Estimated by a model fitted to DFT

{"compound": "inverse perovskite Ti3InN (110) on top of tetragonal SnF4 (001)", "method": "ML-r²SCAN+rVV10", "remark": "this method failed a lab check: work of separation", "interface separation energy [J/m^2]": 4.95}
{"compound": "tetragonal Nb5Te4 (100) on top of Chevrel-phase Mo3Te4 (10-11)", "method": "ML-r²SCAN+rVV10", "interface separation energy [J/m^2]": 0.34}
{"compound": "trigonal Ta2C (0001) on top of cubic MgPd (111)", "method": "ML-r²SCAN+rVV10", "interface separation energy [J/m^2]": 3.71}
{"compound": "R-3m Bi2Te2S(0001) on Pbca ZnSb(001)", "method": "ML-r²SCAN+rVV10", "interface separation energy [J/m^2]": 0.25}
{"compound": "tetragonal Pt2Si (112) on top of monoclinic Ga2Se3 (010)", "method": "ML-r²SCAN+rVV10", "remark": "this method failed a lab check: work of separation", "interface separation energy [J/m^2]": 1.28}
{"compound": "Pm-3m LuPd(110) on P4/mmm NbRu(101)", "method": "ML-r²SCAN+rVV10", "interface separation energy [J/m^2]": 3.28}
{"compound": "Fm-3m Al(100) on I-42d ZnSnAs2(110)", "method": "ML-r²SCAN+rVV10", "remark": "this method failed a lab check: work of separation", "interface separation energy [J/m^2]": 1.13}
{"compound": "cubic GaAs (110) on top of 2H delafossite AgAlO2 (10-10)", "method": "ML-r²SCAN+rVV10", "interface separation energy [J/m^2]": 0.72}
{"compound": "rhombohedral RbLuS2 (0001) on top of β-ZrMo2O8 (20-1)", "method": "ML-r²SCAN+rVV10", "interface separation energy [J/m^2]": 0.52}
{"compound": "P-6m2 WC(10-11) on I4/mcm TlInTe2(100)", "method": "ML-r²SCAN+rVV10", "remark": "this method failed a lab check: work of separation", "interface separation energy [J/m^2]": 1.6}
{"compound": "CuPd (110) bonded to B-terminated ScB2 (11−21)", "method": "ML-r²SCAN+rVV10", "remark": "this method has passed no lab check, and failed one on pairs that react", "work of interfacial separation per unit area [J/m^2]": 4}
{"compound": "D03 LaMg3 (100) on top of cubic BaO (100)", "method": "ML-r²SCAN+rVV10", "remark": "this method failed a lab check: work of separation", "interface separation energy [J/m^2]": 1.26}
{"compound": "orthorhombic NbB (001) on top of hexagonal AlB2 (10-11)", "method": "ML-r²SCAN+rVV10", "interface separation energy [J/m^2]": 3.42}
{"compound": "cubic YB12 (110) on top of cubic ScNiBi (110)", "method": "ML-r²SCAN+rVV10", "remark": "this method failed a lab check: work of separation", "interface separation energy [J/m^2]": 2.67}
{"compound": "body-centered cubic Nb (110) on top of SiO2 (101) (P41212)", "method": "ML-r²SCAN+rVV10", "remark": "this method failed a lab check: work of separation", "interface separation energy [J/m^2]": 2.72}
{"compound": "face-centered cubic Pt (111) on top of body-centered cubic Na (100)", "method": "ML-r²SCAN+rVV10", "interface separation energy [J/m^2]": 2.05}
{"compound": "Be (0001) bonded to α-cristobalite-type SiO2 (001)", "method": "ML-r²SCAN+rVV10", "remark": "this method failed a lab check: a work of adhesion's change between two substrates", "work of interfacial separation per unit area [J/m^2]": 1.8}
{"compound": "tetragonal NbTe4 (100) on top of orthorhombic Ni3B (001)", "method": "ML-r²SCAN+rVV10", "interface separation energy [J/m^2]": 1.82}
{"compound": "fcc Cu (100) on top of cubic LaRh2 (110)", "method": "ML-r²SCAN+rVV10", "interface separation energy [J/m^2]": 3.13}
{"compound": "body-centered cubic W (110) on top of body-centered cubic Na (110)", "method": "ML-r²SCAN+rVV10", "interface separation energy [J/m^2]": 1.47}
{"compound": "tetragonal Sr2Nb5O9 (001) on top of CsCl-type ErMg (100)", "method": "ML-r²SCAN+rVV10", "interface separation energy [J/m^2]": 2.53}
{"compound": "body-centered tetragonal Pa (110) on top of hexagonal LaGa2 (10-11)", "method": "ML-r²SCAN+rVV10", "interface separation energy [J/m^2]": 2.47}
{"compound": "hexagonal Hf (0001) on top of trigonal SrMg2As2 (0001)", "method": "ML-r²SCAN+rVV10", "remark": "this method failed a lab check: work of separation", "interface separation energy [J/m^2]": 1.55}
{"compound": "P6/mmm ThNi2(10-10) on I41/amd HfSiO4(101)", "method": "ML-r²SCAN+rVV10", "remark": "this method failed a lab check: work of separation", "interface separation energy [J/m^2]": 1.71}